Predictions of a model fitted to DFT:

We ran ML-r²SCAN and r²SCAN+rVV10 on rhombohedral AlSc3Te6 (space group R3) and found that its ε(0) is 25.